Estimates for ideal, clean interfaces

According to ML-r²SCAN+rVV10, niobium carbide (100) (Fm-3m) on barium fluoride (110) (Fm-3m) (remark: this method failed a lab check: work of separation) has a work of separation of 0.6 J/m².

At the ML-r²SCAN+rVV10 level, Fm-3m Cu(111) on P63/mmc Os(10-11) shows a work of separation of 4.5 J/m².